Predictions of a model fitted to DFT (not calculations):

According to ML-r2SCAN meta-GGA, Si₂GaP in Cmm2, orthorhombic has a conduction-band polaron binding energy of 5 meV.

At the ML-r2SCAN meta-GGA level, Sr2AlSi2 in C2/m shows a volume-normalised absorption cross-section of a small spherical particle in water over 700–1350 nm of 8.4 μm²/μm³.

According to ML-r2SCAN with spin–orbit coupling, PdIn₂Mg₂Br₉ in P3, trigonal has a VB spin splitting of 9.0 meV.

According to ML-r2SCAN meta-GGA, ZnCa₂O₂F₂ in I4/mmm, tetragonal has a basal-plane hole effective mass of 0.5 m_0.